Approximate values from a learned model for known or invented materials (not calculations).

With ML-r2SCAN, we obtain for the (010) facet of calcium tantalum oxide (CaTa2O6) [Pmc21] an ionization potential of 7.0 eV. Calculations on zinc copper technetium oxide (ZnCuTcO4) [P3c1] with ML-r2SCAN+U yield a formation energy from the elements of -1.4 eV atom⁻¹. Calculations on amorphous Hf18.1Zr18.1O46.6N17.2 with ML-r2SCAN+rVV10 (remark: a learned potential made the glass) yield a modulus of elasticity of 154 GPa. Calculations on GaOF (101) [Pnma] (from the bulk band edges) with ML-HSE06 yield an ionization potential of 10.3 eV. With ML-r2SCAN, we obtain for the (100) facet of tantalum magnesium silicide (TaMgSi) [Fdd2] a vacuum work function of 4.0 eV. Calculations on the junction between InAs0.875Sb0.125 and GaSb, coherently strained to (001)-oriented Al0.5625Ga0.4375Sb with ML-HSE06 + spin-orbit coupling (remark: this method failed a lab check) yield a band offset CBM(GaSb) − CBM(InAs0.875Sb0.125) of 0.8 eV. With ML-r2SCAN+rVV10, we obtain for the (100) facet of magnesium cadmium telluride (MgCd7Te8) [F-43m] (from the bulk band edges) an ionization potential of 5.5 eV. With ML-HSE06 + spin-orbit coupling, we obtain for AlAs0.875Sb0.125/InSb on GaAs(001) (remark: this method failed a lab check) a band offset VBM(AlAs0.875Sb0.125) − VBM(InSb) of -1.7 eV. Calculations on the (10-10) surface of Ta5Ga2SnB [P63/mcm] with ML-r2SCAN yield a vacuum work function of 4.6 eV. With ML-r2SCAN+U, we obtain for Na6V2SiF15 [Pmc21] (remark: without LO-TO splitting) a highest-frequency Γ mode without LO–TO splitting of 752 cm⁻¹. With ML-r2SCAN, we obtain for iron-yttrium-boron glass (41 at.% Fe, 31 at.% Y and 28 at.% B) (remark: a learned potential made the glass; the modulus is about 15% above a fully relaxed glass's) a modulus of elasticity of 85 GPa. Calculations on BiGaO3/NaTaO3 on BaTiO3(001) with an ML model of a dielectric-dependent hybrid + spin-orbit coupling (remark: this method failed a lab check) yield a band offset VBM(BiGaO3) − VBM(NaTaO3) of 0.9 eV. With ML-r2SCAN, we obtain for Mn3Co on amorphous Al2O3 (remark: a learned potential made the glass) an unrelaxed work of separation of 2.1 J/m^2. Calculations on interstitial H in CuAlO2 [R-3m] with ML-DD-RSH-CAM (remark: further charges may be stable) yield a charge-state transition level (0/+) referenced to the VBM of 1.1 eV. With ML-HSE06 + spin-orbit coupling, we obtain for the junction between AlAs0.625Sb0.375 and GaSb, coherently strained to (001)-oriented GaSb (remark: this method failed a lab check) a band offset VBM(AlAs0.625Sb0.375) − VBM(GaSb) of -0.6 eV. With ML-r2SCAN+rVV10, we obtain for the 1L-SnS/Ga(010) interface an unrelaxed work of separation W_sep of 1.0 J/m^2. With ML-PBE0, we obtain for lithium beryllium gallium oxide (LiBeGaO3) [P21/c] a low-frequency dielectric constant of 8. Calculations on amorphous La0.6Sc0.4O1.5 on InP with ML-r2SCAN with hybrid band edges (remark: a learned potential made the glass; this method failed a lab check) yield a CBO (La0.6Sc0.4O1.5 minus InP) of 2.6 eV. Calculations on manganese indium oxide (MnIn3O6) [R-3] with ML-HSE06 yield a predicted band-gap energy of 1.6 eV. With ML-r2SCAN, we obtain for amorphous Al27.5Si14.2O35.6N22.7 (remark: a learned potential made the glass) a predicted band gap (tail states included) of 3.2 eV. Calculations on intermetallic La4Ce5Fe2 [C2/m] with ML-r2SCAN yield an ω_p of 2.0 eV. With ML-r2SCAN+rVV10 with HSE06 band edges, we obtain for the 1L-α-In2Se3 (tetrahedral In down)/Ca2N interface (remark: this method failed a lab check) a Schottky barrier height for electrons of 0.3 eV. Calculations on the neutral Ba vacancy in intermetallic BaPd3Nb2 [P6/mmm] (Ba-rich) with ML-r2SCAN yield an E_form of 2.4 eV. With ML-r2SCAN with HSE06 band edges, we obtain for the HfMo2/H-terminated diamond(110) interface (remark: this method failed a lab check) a Schottky barrier height for electrons of 4.6 eV. With ML-r2SCAN+rVV10, we obtain for Pt(100) deposited on Ti2AlN(0001) (remark: this method failed a lab check) a work of separation W_sep of 6.9 J/m^2. With ML-r2SCAN, we obtain for the AuSn/Si(110) interface an interfacial energy γ of 0.7 J/m^2. Calculations on I2OF3 [P-1] with ML-r2SCAN+rVV10 (remark: without LO-TO splitting) yield a highest-frequency Γ mode without LO–TO splitting of 776 cm⁻¹. With ML-r2SCAN+rVV10 with HSE06 band edges, we obtain for orthorhombic BaTiO3(100)/TiCoSb(110) a band offset VBM(BaTiO3) − VBM(TiCoSb) of -2.8 eV. Calculations on the (11-20) facet of zinc oxide (ZnO) [P3m1] (from the bulk band edges) with ML-HSE06 yield an ionization potential of 6.9 eV. Calculations on K3Sb(10-10)/rhombohedral LaAlO3(11-20) with ML-r2SCAN+rVV10 with HSE06 band edges yield a band offset VBM(K3Sb) − VBM(LaAlO3) of 4.0 eV. Calculations on scandium tin oxide (Sc2Sn2O5) [C2/c] with ML-r2SCAN+rVV10 yield a formation energy from the elements of -2.7 eV atom⁻¹. With ML-r2SCAN+rVV10, we obtain for Ba(OH)2·H2O [Pmc21] a hole effective mass m_h* of 5 m0.